Estimates, from a fitted model

# ML-estimated Young's modulus [GPa]
GaB2C2 289
Ru3C 326
SrCu3Ge4O12 278
Rb3PS2O2 24.5
Li2Sn2S5 56
Dy2CdAl2O7 224
Hf3Al1.3Si0.7 204